Machine-learning estimates, not calculations

monoclinic HfO2 in P21/c, single S atom replacing O next to Be occupying one Hf site / ML-predicted HSE06 (remark: shallow levels aren't counted) / energy of the +4/+2 transition above the valence band top 1.58 eV
zinc-blende ZnS in F-43m, Ni_i defect in the first coordination shell of Mg on the Zn sublattice / ML-HSE06 (remark: shallow levels aren't counted) / ε(+2/+1) referenced to the valence band edge 0.69 eV
α-Al2O3 in R-3c, nearest-neighbour pair of Ti substituting for Al and an extra Co atom between lattice sites / estimated HSE06 (remark: shallow levels aren't counted) / ε(+1/0) referenced to the valence band edge 5.33 eV
Hf0.5Zr0.5O2 in hafnia's polar orthorhombic form, with Hf and Zr in alternate (001) planes, N replacing an O atom paired with a Ta atom occupying a Zr site / estimated HSE06 (remark: shallow levels aren't counted) / transition level above valence band (+4/+3) 1.51 eV
zinc-blende SiGe, substitutional C on the Ge sublattice next to a Li atom at an interstitial site, an ordered alloy / ML-estimated HSE06 (remark: shallow levels aren't counted) / transition level for +1/-1 relative to the VBM 1.05 eV
4H-SiC, Ti substituting for Si paired with a Co atom at an interstitial site / ML-predicted HSE06 (remark: shallow levels aren't counted) / ε(+1/0) − E_V 2.22 eV
tetragonal SrTiO3, nearest-neighbour pair of Al on the Ti sublattice and a single Cu atom replacing Sr / ML-HSE06 (remark: shallow levels aren't counted) / transition level above valence band (+1/0) 0.49 eV
bixbyite In2O3 in Ia-3, S occupying one O site adjacent to Al occupying one In site / surrogate HSE06 (remark: shallow levels aren't counted) / +2/0 thermodynamic level (from VBM) 1.75 eV
ZrSiO4 in I41/amd, Al_Si-Ti_Si pair / estimated HSE06 (remark: shallow levels aren't counted) / ε(0/-1) referenced to the valence band edge 0.69 eV
wurtzite GaN, lutetium replacing a gallium atom beside a Ca_Ga substitution / ML-estimated HSE06 (remark: shallow levels aren't counted) / transition level above valence band (+1/0) 0.1 eV
diamond (C), extra, interstitial Na atom beside a F atom occupying a C site / ML-estimated HSE06 (remark: shallow levels aren't counted) / +2/+1 thermodynamic level (from VBM) 0.84 eV
rhombohedral LaAlO3, Cu atom occupying a La site next to a Hf_La substitution / ML-predicted HSE06 (remark: shallow levels aren't counted) / transition level above valence band (+1/0) 0.88 eV
β-Ga2O3, one Ti atom in place of a host Ga atom paired with a single C interstitial at nearest-neighbour distance / surrogate HSE06 (remark: shallow levels aren't counted) / ε(+1/0) − E_V 3.53 eV
germanium, complex of Te at a Ge site and a Ge vacancy / estimated HSE06 (remark: shallow levels aren't counted) / +1/0 level, VBM-referenced 0.02 eV
MgO in Fm-3m, Te on O's site next to Ti on Mg's site / ML-estimated HSE06 (remark: shallow levels aren't counted) / energy of the +1/0 transition above the valence band top 4.89 eV
beta-Si3N4, B_Si-C_Si complex / estimated HSE06 (remark: shallow levels aren't counted) / energy of the +1/0 transition above the valence band top 0.42 eV
silicon, interstitial Cr next to interstitial Mn / estimated HSE06 (remark: shallow levels aren't counted) / thermodynamic +2/+1 level above the valence band 0.37 eV
hexagonal La2O3, nearest-neighbor pair of a Mn_i interstitial and Sn on the La site / ML-predicted HSE06 (remark: shallow levels aren't counted) / -3/-4 level, VBM-referenced 4.98 eV
rutile TiO2, complex of a Na atom occupying a Ti site and a Ti interstitial / surrogate HSE06 (remark: shallow levels aren't counted) / transition level for +1/0 relative to the VBM 2.92 eV
monoclinic ZrO2, Mg_Zr substitutional defect and one O atom in an interstitial position side by side / surrogate HSE06 (remark: shallow levels aren't counted) / -2/-4 ionization level above the VBM 2.93 eV
BN in F-43m, 1NN complex of Ta at a site normally held by B with the O interstitial / ML-estimated HSE06 (remark: shallow levels aren't counted) / location of ε(+2/0) above the valence band edge 2.51 eV
quartz-type GeO2, nearest-neighbor pair of Mg on the Ge site and F on the O site / estimated HSE06 (remark: shallow levels aren't counted) / +2/+1 charge-state transition energy above the VBM 0.28 eV
alpha-quartz SiO2, nearest-neighbour pair of Zn at a site normally held by Si and the Be_Si substitutional defect / ML-HSE06 (remark: shallow levels aren't counted) / -3/-4 level relative to the VBM 4.71 eV
cuprite (Cu₂O), rhenium atom occupying a copper lattice site complexed with a vanadium interstitial / surrogate DFT-HSE06 (remark: shallow levels aren't counted) / transition level above valence band (+2/+1) 0.63 eV
wurtzite AlN, Sn on Al's site next to Te on N's site / ML-estimated HSE06 (remark: shallow levels aren't counted) / ε(0/-1) − E_V 5.33 eV
zinc-blende CdTe, complex of substitutional F on the Te sublattice and F on the Te site / estimated HSE06 (remark: shallow levels aren't counted) / thermodynamic charge transition level (+2/0) from the valence band 1.15 eV
zinc-blende InP, C in place of one P atom paired with a Mn_i interstitial / ML-predicted HSE06 (remark: shallow levels aren't counted) / +1/0 level, VBM-referenced 0.85 eV
hafnon, HfSiO4, I_O-Cl_i complex / ML-HSE06 (remark: shallow levels aren't counted) / thermodynamic +2/+1 level above the valence band 2.91 eV
bixbyite Sc2O3, complex of Zr on the Sc site and interstitial C / ML-estimated HSE06 (remark: shallow levels aren't counted) / +1/0 level, VBM-referenced 3.54 eV
cassiterite (SnO2), In atom occupying a Sn site paired with Re substituting for Sn / ML-predicted HSE06 (remark: shallow levels aren't counted) / +2/+1 level, VBM-referenced 2.08 eV
2H-WS2 in P63/mmc, complex of an As_S substitution and a missing S atom / estimated HSE06 (remark: shallow levels aren't counted) / 0/-1 thermodynamic level (from VBM) 0.48 eV
wurtzite ZnO, complex of Ca on the Zn sublattice and the S-on-O substitution at nearest-neighbour separation / ML-HSE06 (remark: shallow levels aren't counted) / location of ε(+3/+2) above the valence band edge 0.06 eV